Surrogate-model predictions for known or invented materials:

RhCr3Hf4 (Pmmm) was studied in ML-r2SCAN, where its reflectance (633 nm) equals 50.7 %.
Ta5Se4 (P21/c) was studied in ML-r2SCAN, where its longitudinal sound speed equals 4.10 km/s.
Within ML-r2SCAN+U, pyroxene CoCaGe2O6 (at 300 K) is found to have a heat capacity weighted anharmonic linewidth percent of frequency of 1.91.
Within ML-r2SCAN with HSE06 band edges, a ruthenium atom occupying a copper lattice site (Ru_Cu) in GaCdCuS3 (Cm) (remark: further charges may be stable) is found to have a transition level below conduction band (+1/0) of 0.52 eV.
Within ML-r2SCAN, NiCoY2Ge4 (Amm2) is found to have a states at the Fermi level of 0.426 per eV per atom.
Sr2Pt2Zn (Immm) was studied in ML-r2SCAN, where its Debye temperature equals 218 K.
Within ML-r2SCAN, Sn3Au4Ba2Sb (P-4m2) is found to have a cohesive energy with spin-orbit coupling of 3.64 eV/atom.
Zr3ThN (P3m1) was studied in ML-r2SCAN, where its density equals 8.02 g/cm³.